Ag3W in Fm-3m, no. 225 was studied in ML-PBEsol with spin–orbit coupling, where its room-temperature resistivity equals 10.3 uOhm cm. HgPdF in Imm2 was studied in ML-r2SCAN, where its room-temperature resistivity equals 31.7 uOhm cm. Within ML-r2SCAN, V3Ir2Pt3 in Immm is found to have a room-temperature resistivity of 32.3 uOhm cm. La4AlSi in R3m, no. 160 was studied in ML-r2SCAN, where its room-temperature resistivity equals 180 uOhm cm. Within ML-r2SCAN, AlH2 in Fm-3m, no. 225 is found to have a room-temperature resistivity of 10.3 uOhm cm. Within ML-r2SCAN, Re2RuP3 in Pnma is found to have a room-temperature resistivity of 76 uOhm cm. Within ML-r2SCAN, Zr5Al6Fe4Cu5 in C2/m, no. 12 is found to have a room-temperature resistivity of 96 uOhm cm. VWNiPt3 in P-1 was studied in ML-r2SCAN, where its room-temperature resistivity equals 35.0 uOhm cm. Within ML-r2SCAN, NpNi2Si2 in I4/mmm, no. 139 is found to have a room-temperature resistivity of 39.0 uOhm cm. LaGa4Cu3Rh3 in Pnma, no. 62 was studied in ML-r2SCAN, where its room-temperature resistivity equals 40.7 uOhm cm. Within ML-r2SCAN, Ir2HfCu in Cmcm, no. 63 is found to have a room-temperature resistivity of 25.1 uOhm cm. Ba2IrGa6 in P-3m1, no. 164 was studied in ML-r2SCAN, where its room-temperature resistivity equals 77 uOhm cm. Within ML-r2SCAN, Ti7B12 in Immm, no. 71 is found to have a room-temperature resistivity of 9.9 uOhm cm. Within ML-PBEsol with spin–orbit coupling, Ca2Ir in Fm-3m, no. 225 is found to have a room-temperature resistivity of 38.1 uOhm cm. Hf6Pb3C4 in P-6m2, no. 187 was studied in ML-r2SCAN, where its room-temperature resistivity equals 16.3 uOhm cm. Hf3C2Bi2 in R-3m was studied in ML-r2SCAN, where its room-temperature resistivity equals 21.7 uOhm cm.